Ti (0001) on top of HfC (110) | ML-r2SCAN+rVV10 (remark: this method failed a lab check) | work of separation: 5.57 J/m²
P4/mmm CoPt (001) deposited on F-43m AlAs (100) | ML-r2SCAN+rVV10 with HSE06 band edges (remark: this method failed a lab check) | electron barrier: 1.25 eV